orthorhombic CsRbNa2ZrO4 [No. 46]
functional: ML-r2SCAN meta-GGA
isotopically pure average lattice thermal conductivity at 300 K (r2SCAN, BTE): 1.2 W/m-K

Hf2PtAl3 [Ama2], (131) surface
functional: ML-r2SCAN meta-GGA
surface formation energy: 2.0 J/m2

cubic AuAl3 (211) surface [No. 221]
functional: ML-r2SCAN meta-GGA
vacuum work function: 4.3 eV

MgZrN2 [P3m1], Mg on N's site
functional: ML-r²SCAN with HSE06 band edges
remark: further charges may be stable
E(0/−) - E_VBM: 2.7 eV

La3CuO5 [P21/m]
functional: ML-r²SCAN+rVV10 and HSE06
εs: 19

trigonal Zn2ScAlS5 [No. 156], T/K = 300
functional: ML-r2SCAN meta-GGA
lattice thermal conductivity κl in the absence of isotopic disorder: 10 W/m-K

fcc Tl, isolated Se impurity
functional: ML-r2SCAN meta-GGA
heat of solution with respect to the pure elemental solute: -0.3 eV

tetragonal RuO2(110) on top of rhombohedral CuCrO2(1-102)
functional: ML-r²SCAN+rVV10
remark: this method failed a lab check
separation work: 1.6 J/m2